Machine-learning estimates, not calculations

film of α-Ti3SiC2(0001) on hexagonal Pt2B(10-10); ML-r2SCAN+rVV10; work per unit area to separate the interface into two free surfaces 5.52 J/m2